Estimated by a model fitted to DFT

Carbon in place of one aluminum atom next to a lithium atom occupying an aluminum site in α-Al2O3 (space group R-3c) was studied in ML-HSE06, where its binding energy at E_F = the valence band's top equals 0.42 eV.

A complex of the Si vacancy and an extra, interstitial Mn atom in diamond cubic Si (space group Fd-3m) was studied in estimated HSE06 (remark: shallow levels aren't counted), where its 0/-1 ionization level above the VBM equals 0.89 eV.

The 1NN complex of a single Sc atom replacing Sn with substitutional C on the O site in rutile SnO2 was studied in ML-HSE06 (remark: shallow levels aren't counted), where its transition level above valence band (+5/+3) equals 1.82 eV.

Within estimated r2SCAN, F_Si–V_Si pair [-1] in SiC (4H) is found to have a long-range migration barrier of 5.95 eV.

The Ga_O-K_i complex in monoclinic ZrO2 (space group P21/c) was studied in ML-estimated HSE06 (remark: shallow levels aren't counted), where its 0/-1 charge-state transition energy above the VBM equals 3.92 eV.

Within ML-predicted r2SCAN, Co interstitial in charge state +1 in HfO2 (space group Pca21) (polar orthorhombic) is found to have a migration energy of 2.19 eV.

Within ML-predicted HSE06, an extra, interstitial N atom next to an O atom at an interstitial site in wurtzite GaN (space group P63mc) is found to have an association energy for N_i(+1) + O_i(+1) → N_i–O_i(+2) of 1.42 eV.

A nearest-neighbor pair of interstitial O and C at an O site in α-quartz SiO2 was studied in ML-HSE06, where its binding energy (attraction positive) for C_O(0) + O_i(0) → C_O–O_i(0) equals 4.55 eV.